formula  space group  case  functional  heat of solution from its element [eV]
Pt  Fm-3m  dilute Si solute  ML-r2SCAN meta-GGA  -1.40